Estimates from a network trained on simulations for known or invented materials.

- Y5BS4 (space group I4/m), point defect Vac_S^×, sulfur chemical potential at its upper limit: ML-r2SCAN meta-GGA defect formation enthalpy ΔHf 4.96 eV
- AlAsO4 (space group P21/c), temperature: 300: ML-r2SCAN meta-GGA Tr(κL)/3 of the isotopically pure material at 300 K (BTE, r2SCAN functional) 26.3 W/(m·K)
- SrZnHg4Te6 (strontium zinc mercury telluride) (space group P1): ML-HSE06 hybrid DFT estimated Eg 1.02 eV
- Sr6LaFeB6O18 (space group P-1): ML-r²SCAN+U (remark: without LO-TO splitting) maximum zone-center phonon frequency (no LO-TO splitting) 1370 1/cm
- La0.42Zr0.37Ti0.13Si0.08O1.79 glass: ML-r²SCAN+rVV10 (remark: a learned potential made the glass) ΔE_form -3.64 eV atom⁻¹
- Pb2TiO5 (lead titanium oxide) (space group P1): ML-r²SCAN+rVV10 rigidity modulus 47.4 GPa
- Zn0.125Cd0.8125Mg0.0625Te/cadmium telluride heterojunction grown on CdTe(110): ML-HSE06+SOC (remark: this method failed a lab check) VBM of Zn0.125Cd0.8125Mg0.0625Te relative to CdTe -0.03 eV
- (11-22)-oriented tungsten carbide surface (space group P-6m2): ML-r2SCAN meta-GGA adsorption energy E_ads of O at the r2SCAN level -1.83 eV